According to ML-r2SCAN+rVV10, glassy GeAsSbTe (atomic ratio Ge:As:Sb:Te = 19:28:36:17) (remark: a learned potential made the glass) has a density of 5.66 g cm⁻³.